{"formula": "AlAs1−xSbx (x = 0.8125)/InxGa1−xSb (x = 0.4375) interface (substrate: CdSe0.375Te0.625(110))", "xc": "ML-HSE06 with spin–orbit coupling", "remark": "this method failed a lab check", "valence-band offset (AlAs0.1875Sb0.8125 minus In0.4375Ga0.5625Sb) [eV]": -0.43}
{"formula": "AlxGa1−xSb (x = 0.9375)/Al0.8125Ga0.1875As0.375Sb0.625 interface (substrate: InP(001))", "xc": "ML-HSE06 with spin–orbit coupling", "remark": "this method failed a lab check", "valence-band offset (Al0.9375Ga0.0625Sb minus Al0.8125Ga0.1875As0.375Sb0.625) [eV]": 0.29}